Machine-learning estimates, not calculations

crystal	space group	case	method	pairing energy (Fermi level at the host's own trapped hole's level, isolated defects minus complex) [eV]
HfO2	Pca21, no. 29	defect pair of a Be-for-Hf substitution and a Na-for-Hf substitution (Be_Hf–Na_Hf)	ML-estimated hybrid DFT (HSE06)	0.9